The following values are all machine-learning estimates of the named functional's results, rather than calculations or measurements. Some random noise has been added.

Within ML-estimated r²SCAN, the interfacial segregation energy (energy at the preferred interface site, taking the semiconductor interior as zero) for Mn at an interstitial site at an interface site in the Ir (fcc)/Si(110) stack (remark: an idealized interface) comes to -2.3 eV.
We consider the ZrSi/Ge(001) heterointerface hosting Bi on the Ge sublattice (remark: an idealized interface), for which the ML-estimated r²SCAN minimum segregation energy (interface minus semiconductor interior, at the most favourable site) is -1.27 eV.
Modelling one Pt atom in an interstitial position in the interfacial region of VSi2 (CrSi2 type)/Ge(001) (remark: an idealized interface) with ML-estimated r²SCAN, one finds that the interface segregation energy is -3.24 eV.
Evaluating the segregation energy (dopant energy at the best interface site minus that inside the semiconductor) for the Cu2As/Si(001) interface with Hf at an interstitial site (remark: an idealized interface) with ML-estimated r²SCAN gives about -2.31 eV.
The value we adopt for the ML-estimated r²SCAN dopant segregation energy (best interface site relative to the semiconductor interior, negative if the interface is preferred) of the Cr_i defect at the plane of contact between ScPd3 and Si(111) (remark: an idealized interface) is about -1.17 eV.
In the ML-estimated r²SCAN description of the Fe_i defect at the RhSi/Ge(001) interface (remark: an idealized interface), the segregation energy (negative when the best interface site is more stable than a site inside the semiconductor) is -2.59 eV.
For Ga occupying one Si site at the interface that Si(001) forms with amorphous Al2Hf2O7 (remark: an idealized interface; a learned potential made the glass), we find the ML-estimated r²SCAN best-site segregation energy to be -0.09 eV.
The entry for Ti5Si3 on Ge(001) with one Nb atom in an interstitial position at the interface (remark: an idealized interface) records the ML-estimated r²SCAN segregation energy (dopant energy at the best interface site minus that inside the semiconductor) as -3.1 eV.
We consider an extra N atom between lattice sites at the junction of Re and Si(001) (remark: an idealized interface), for which the ML-estimated r²SCAN dopant segregation energy is about -2.01 eV.
